Machine-learning estimates, not calculations

B4 ZnO, first-neighbour pair formed by an extra Cl atom between lattice sites and the Sb_Zn substitutional defect
functional: ML-predicted HSE06
remark: shallow levels aren't counted
+2/+1 ionization level above the VBM: 2.26 eV

hexagonal La2O3, O interstitial beside C substituting for O
functional: ML-HSE06
remark: shallow levels aren't counted
charge transition level (+4/+2) below the conduction band minimum: 2.62 eV

zinc-blende GaAs (space group F-43m), B on Ga's site next to Sb on Ga's site
functional: estimated HSE06
binding energy, neutral complex from neutral partners: 0.01 eV

4H-SiC (space group P63mc), B_C-Mg_Si complex
functional: ML-predicted HSE06
remark: shallow levels aren't counted
energy of the +2/+1 transition above the valence band top: 0.11 eV

wurtzite BeO (space group P63mc), F replacing an O atom paired with Se substituting for O
functional: ML-estimated HSE06
pair binding energy at total charge -1: 1.09 eV

α-GaN, Al on Ga's site next to interstitial Ni
functional: ML-predicted HSE06
remark: shallow levels aren't counted
location of ε(+2/+1) above the valence band edge: 0.82 eV

SiGe, ordered as zinc blende (the real alloy is random), nearest-neighbor pair of P in place of one Si atom and Au substituting for Ge
functional: ML-predicted HSE06
energy released by the reaction Au_Ge(-1) + P_Si(+1) → Au_Ge–P_Si(0): 0.87 eV

monoclinic HfO2 (space group P21/c), complex of an In_Hf substitution and an O_i interstitial
functional: ML-predicted HSE06
remark: shallow levels aren't counted
+2/+1 ionization level above the VBM: 0.34 eV

wurtzite AlN (space group P63mc), La_Al-Si_Al pair
functional: ML-predicted HSE06
remark: shallow levels aren't counted
position of the 0/-1 level above the VBM: 5.34 eV

Si2N2O (space group Cmc21), first-neighbour pair formed by F substituting for O and Ti occupying one Si site
functional: surrogate HSE06
binding energy evaluated at mid-gap: 0.73 eV

Si-I, Al at a Si site paired with Co in place of one Si atom
functional: ML-estimated HSE06
charge-conserving binding energy for Al_Si(-1) + Co_Si(0) → Al_Si–Co_Si(-1): 0.27 eV

β-Ga2O3, substitutional S on the O sublattice next to a F atom at an interstitial site
functional: estimated HSE06
binding energy for E_F pinned at the conduction band's bottom: 0.25 eV

diamond, Se(i), q = 0
functional: ML-HSE06
migration energy: 4.53 eV

AlAs (space group F-43m), vanadium migration by the interstitial mechanism, zinc-blende, charge 0
functional: surrogate HSE
migration barrier: 1.62 eV

θ-Al2O3 (space group C2/m), single Be atom replacing Al and one O atom in an interstitial position side by side
functional: ML-HSE06
binding energy for E_F pinned at the valence band's top: 1.16 eV

rutile SnO2, Hf substituting for Sn and P occupying one Sn site side by side
functional: ML-HSE06
remark: shallow levels aren't counted
ε(+2/+1) referenced to the valence band edge: 0.18 eV